Output of a DFT surrogate for materials that may not exist (not simulated directly).

Q: What does ML-r2SCAN+rVV10 give for MgSr7Ge8N16 (P-6)?
A: The predicted band gap is 2.35 eV.